Estimates from a network trained on simulations for real and hypothetical materials.

Crystal; Symmetry; System; Functional; Solution energy relative to the elemental solute [eV]
Tc; P6₃/mmc, No. 194; isolated Te solute atom; ML-r2SCAN; 1.2